ML estimates for real and hypothetical materials (not first-principles results)

Calculations on the junction between In$_{0.9375}$Al$_{0.0625}$As$_{0.875}$Sb$_{0.125}$ and In$_x$Ga$_{1-x}$Sb (x = 0.1875) on GaSb(001) with ML-HSE06+SOC (remark: this method failed a lab check) yield a valence-band offset (In$_{0.9375}$Al$_{0.0625}$As$_{0.875}$Sb$_{0.125}$ minus In$_{0.1875}$Ga$_{0.8125}$Sb) of -0.54 eV. With ML-HSE06+SOC, we obtain for the junction between Hg$_x$Zn$_{1-x}$S (x = 0.5) and Ge on In$_{0.375}$Ga$_{0.625}$P(001) (remark: this method failed a lab check) a valence-band offset (Hg$_{0.5}$Zn$_{0.5}$S minus Ge) of -1.46 eV. Calculations on the junction between In$_{0.9375}$Al$_{0.0625}$As$_{0.3125}$P$_{0.6875}$ and GaAs on GaAs(001) with ML-HSE06+SOC (remark: this method failed a lab check) yield a valence-band offset (In$_{0.9375}$Al$_{0.0625}$As$_{0.3125}$P$_{0.6875}$ minus GaAs) of -0.10 eV. With ML-HSE06+SOC, we obtain for the junction between Zn$_x$Cd$_{1-x}$Se (x = 0.4375) and Zn$_{0.4375}$Cd$_{0.5625}$S$_{0.5}$Te$_{0.5}$ on InP(110) (remark: this method failed a lab check) a valence-band offset (Zn$_{0.4375}$Cd$_{0.5625}$Se minus Zn$_{0.4375}$Cd$_{0.5625}$S$_{0.5}$Te$_{0.5}$) of -0.46 eV. With ML-HSE06+SOC, we obtain for the junction between GaSb and In$_x$Al$_{1-x}$Sb (x = 0.5625) on GaSb(110) (remark: this method failed a lab check) a valence-band offset (GaSb minus In$_{0.5625}$Al$_{0.4375}$Sb) of -0.03 eV. Calculations on the junction between Hg$_x$Zn$_{1-x}$Te (x = 0.6875) and CdTe on CdTe(001) with ML-HSE06+SOC (remark: this method failed a lab check) yield a valence-band offset (Hg$_{0.6875}$Zn$_{0.3125}$Te minus CdTe) of 0.39 eV. Calculations on the junction between InP and Al$_{0.625}$Ga$_{0.375}$As$_{0.125}$Sb$_{0.875}$ on InP(110) with ML-HSE06+SOC (remark: this method failed a lab check) yield a valence-band offset (InP minus Al$_{0.625}$Ga$_{0.375}$As$_{0.125}$Sb$_{0.875}$) of -0.99 eV. Calculations on the junction between In$_x$Ga$_{1-x}$Sb (x = 0.4375) and In$_x$Al$_{1-x}$Sb (x = 0.5) on InSb(001) with ML-HSE06+SOC (remark: this method failed a lab check) yield a valence-band offset (In$_{0.4375}$Ga$_{0.5625}$Sb minus In$_{0.5}$Al$_{0.5}$Sb) of 0.26 eV. Calculations on the junction between GaAs$_{1-x}$Sb$_x$ (x = 0.375) and AlAs$_{1-x}$Sb$_x$ (x = 0.125) on In$_{0.625}$Al$_{0.375}$As(001) with ML-HSE06+SOC (remark: this method failed a lab check) yield a valence-band offset (GaAs$_{0.625}$Sb$_{0.375}$ minus AlAs$_{0.875}$Sb$_{0.125}$) of 0.62 eV. With ML-HSE06+SOC, we obtain for the junction between In$_{0.375}$Ga$_{0.625}$P$_{0.4375}$Sb$_{0.5625}$ and In$_x$Ga$_{1-x}$Sb (x = 0.0625) on AlSb(001) (remark: this method failed a lab check) a valence-band offset (In$_{0.375}$Ga$_{0.625}$P$_{0.4375}$Sb$_{0.5625}$ minus In$_{0.0625}$Ga$_{0.9375}$Sb) of -0.18 eV. With ML-HSE06+SOC, we obtain for In0.9375Ga0.0625As0.6875P0.3125/In0.375Al0.3125Ga0.3125As on AlSb(110) (remark: this method failed a lab check) a valence-band offset (In$_{0.9375}$Ga$_{0.0625}$As$_{0.6875}$P$_{0.3125}$ minus In$_{0.375}$Al$_{0.3125}$Ga$_{0.3125}$As) of -0.08 eV. Calculations on the junction between Al$_{0.75}$Ga$_{0.25}$P$_{0.25}$Sb$_{0.75}$ and MgS$_{0.25}$Se$_{0.5625}$Te$_{0.1875}$ on InAs(001) with ML-HSE06+SOC (remark: this method failed a lab check) yield a valence-band offset (Al$_{0.75}$Ga$_{0.25}$P$_{0.25}$Sb$_{0.75}$ minus MgS$_{0.25}$Se$_{0.5625}$Te$_{0.1875}$) of 1.67 eV. Calculations on the junction between Al$_{0.75}$Ga$_{0.25}$As$_{0.375}$P$_{0.4375}$Sb$_{0.1875}$ and Ge on GaAs(001) with ML-HSE06+SOC (remark: this method failed a lab check) yield a valence-band offset (Al$_{0.75}$Ga$_{0.25}$As$_{0.375}$P$_{0.4375}$Sb$_{0.1875}$ minus Ge) of -0.91 eV. With ML-HSE06+SOC, we obtain for the junction between GaAs and GaAs$_{1-x}$Sb$_x$ (x = 0.0625) on AlP(001) (remark: this method failed a lab check) a valence-band offset (GaAs minus GaAs$_{0.9375}$Sb$_{0.0625}$) of -0.14 eV. With ML-HSE06+SOC, we obtain for the junction between In$_{0.375}$Al$_{0.25}$Ga$_{0.375}$As and AlAs$_{0.4375}$P$_{0.3125}$Sb$_{0.25}$ on GaAs(110) (remark: this method failed a lab check) a valence-band offset (In$_{0.375}$Al$_{0.25}$Ga$_{0.375}$As minus AlAs$_{0.4375}$P$_{0.3125}$Sb$_{0.25}$) of 0.22 eV. Calculations on the junction between ZnS$_{1-x}$Se$_x$ (x = 0.75) and Ge$_{1-x}$Sn$_x$ (x = 0.03125) on GaAs(001) with ML-HSE06+SOC (remark: this method failed a lab check) yield a valence-band offset (ZnS$_{0.25}$Se$_{0.75}$ minus Ge$_{0.96875}$Sn$_{0.03125}$) of -1.65 eV. With ML-HSE06+SOC, we obtain for the junction between Si$_{1-x}$Ge$_x$ (x = 0.90625) and Si$_{1-x}$Ge$_x$ (x = 0.03125) on GaAs(001) (remark: this method failed a lab check) a valence-band offset (Si$_{0.09375}$Ge$_{0.90625}$ minus Si$_{0.96875}$Ge$_{0.03125}$) of 0.51 eV. With ML-HSE06+SOC, we obtain for the junction between MgS$_{1-x}$Se$_x$ (x = 0.8125) and In$_{0.1875}$Al$_{0.3125}$Ga$_{0.5}$Sb on ZnTe(001) (remark: this method failed a lab check) a valence-band offset (MgS$_{0.1875}$Se$_{0.8125}$ minus In$_{0.1875}$Al$_{0.3125}$Ga$_{0.5}$Sb) of -2.32 eV. Calculations on the junction between GaAs$_{1-x}$Sb$_x$ (x = 0.3125) and AlAs on InP(110) with ML-HSE06+SOC (remark: this method failed a lab check) yield a valence-band offset (GaAs$_{0.6875}$Sb$_{0.3125}$ minus AlAs) of 0.78 eV. Calculations on MgS0.375Te0.625/InAs on InAs0.5625P0.4375(001) with ML-HSE06+SOC (remark: this method failed a lab check) yield a valence-band offset (MgS$_{0.375}$Te$_{0.625}$ minus InAs) of -0.78 eV. Calculations on the junction between ZnSe$_{1-x}$Te$_x$ (x = 0.1875) and Al$_{0.875}$Ga$_{0.125}$As$_{0.6875}$Sb$_{0.3125}$ on GaAs(110) with ML-HSE06+SOC (remark: this method failed a lab check) yield a valence-band offset (ZnSe$_{0.8125}$Te$_{0.1875}$ minus Al$_{0.875}$Ga$_{0.125}$As$_{0.6875}$Sb$_{0.3125}$) of -0.80 eV. Calculations on Zn0.375Cd0.625Se/In0.25Ga0.75As on GaAs(001) with ML-HSE06+SOC (remark: this method failed a lab check) yield a valence-band offset (Zn$_{0.375}$Cd$_{0.625}$Se minus In$_{0.25}$Ga$_{0.75}$As) of -0.78 eV. Calculations on the junction between In$_{0.3125}$Al$_{0.6875}$As$_{0.375}$P$_{0.625}$ and Zn$_x$Cd$_{1-x}$S (x = 0.6875) on GaAs(001) with ML-HSE06+SOC (remark: this method failed a lab check) yield a valence-band offset (In$_{0.3125}$Al$_{0.6875}$As$_{0.375}$P$_{0.625}$ minus Zn$_{0.6875}$Cd$_{0.3125}$S) of 0.90 eV. Calculations on the junction between GaN and In$_x$Ga$_{1-x}$N (x = 0.1875) on In$_{0.25}$Ga$_{0.75}$N(0001) with ML-HSE06+SOC (remark: this method failed a lab check) yield a valence-band offset (GaN minus In$_{0.1875}$Ga$_{0.8125}$N) of -0.03 eV.